# Output of a DFT surrogate for possibly hypothetical materials (not calculations)

1. amorphous Zr88Te12 oxynitride with 50% N: ML-r2SCAN with HSE06's shift (remark: a learned potential made the glass; this method failed a lab check) predicted E_Tauc 2.83 eV
2. W10Ge8Te44Se38 glass: ML-r2SCAN with HSE06's shift (remark: a learned potential made the glass; this method failed a lab check) predicted E_Tauc 0.92 eV
3. Sn12Sb8Te71S9 glass: ML-r2SCAN with HSE06's shift (remark: a learned potential made the glass; this method failed a lab check) predicted E_Tauc 0.39 eV
4. 59.2MgO·13.6B2O3·22.5SiO2·4.7P2O5 glass: ML-r2SCAN with HSE06's shift (remark: a learned potential made the glass; this method failed a lab check) predicted E_Tauc 6.18 eV
5. Si0.38La0.35Al0.27O0.446N0.829 glass: ML-r2SCAN with HSE06's shift (remark: a learned potential made the glass; this method failed a lab check) predicted E_Tauc 3.80 eV
6. Ge33Se67 glass: ML-r2SCAN with HSE06's shift (remark: a learned potential made the glass; this method failed a lab check) predicted E_Tauc 1.53 eV
7. Ge36Sb20Te20Se24 glass: ML-r2SCAN with HSE06's shift (remark: a learned potential made the glass; this method failed a lab check) predicted E_Tauc 0.50 eV
8. 57TiO2·43HfO2 glass: ML-r2SCAN with HSE06's shift (remark: a learned potential made the glass; this method failed a lab check) predicted E_Tauc 4.15 eV